Please note that all values here are machine-learned estimates of the indicated method's results, not actual calculations or measurements. Some random noise has been added.

With ML-HSE06, the binding energy (separated minus paired, all defects neutral) for a single Na atom replacing Zn as a nearest neighbour of P substituting for Te in ZnTe is 0.3 eV.
The neutral-pair binding energy for La2O3 with Nb occupying one La site sitting right next to the Mo_La substitutional defect, according to ML-HSE06, is 0.3 eV.
The ML-HSE06 prediction for the defect binding energy (pair and separate parts all uncharged, positive means bound) of a defect pair in BAs with an interstitial Au atom next to one Cl atom in place of a host As atom is 3.0 eV.
Property: neutral complex binding energy; system: Sr occupying one In site with Ru at an interstitial site as its nearest neighbour in In2O3; ML-HSE06 value: 2.9 eV.
Our ML-HSE06 estimate of the association energy (energy released on pairing, with all species neutral) for an extra Hf atom between lattice sites as a nearest neighbour of substitutional As on the Zr site in monoclinic ZrO2 is 4.1 eV.
For a system consisting of a vacant Sr site in the first coordination shell of As on the Ti sublattice in SrTiO3 (remark: all defects neutral), the ML-HSE06 binding energy is about 2.37 eV.
Modelling the S-on-As substitution and one S atom in an interstitial position side by side in zinc-blende GaAs with ML-HSE06, one finds that the neutral-state binding energy is 1.2 eV.
Note on the first-neighbour pair formed by a single Bi atom replacing F and a single W atom replacing Ca in fluorite CaF2 (remark: all defects neutral): defect-defect binding energy with ML-HSE06 is 6.2 eV.
In the case of the nearest-neighbour configuration of Li occupying one Ti site and interstitial H in anatase TiO2, the neutral-state binding energy from ML-HSE06 is about 3.78 eV.
For Ti at an interstitial site next to the In-on-Ti substitution in anatase TiO2 (remark: all defects neutral), the pairwise binding energy at the ML-HSE06 level of theory is about 3.7 eV.
The ML-HSE06 result for the binding energy (drop in energy from two distant neutral defects to one neutral pair) of an adsorbed Nb atom and an extra O atom on the monolayer on neighbouring sites in monolayer MoTe2 is 1.08 eV.
This section concerns Sr occupying one Zn site next to the Te vacancy in ZnTe (remark: all defects neutral), whose defect-pair binding energy in ML-HSE06 is about 0.9 eV.
Within ML-HSE06, the pairwise binding energy for interstitial C next to Y at a site normally held by Al in AlN (remark: all defects neutral) comes to 0.49 eV.
Density functional theory with ML-HSE06 puts the binding energy (neutral pair relative to its separate neutral parts, positive if bound) for the 1NN complex of F on the O sublattice with H substituting for O in Al2O3 (C2/m) at 2.07 eV.
Note on the 1NN complex of the As-on-Se substitution with a single O interstitial in ZnSe (F-43m): binding energy (cost of moving the two defects far apart, all species neutral) with ML-HSE06 is 1.5 eV.
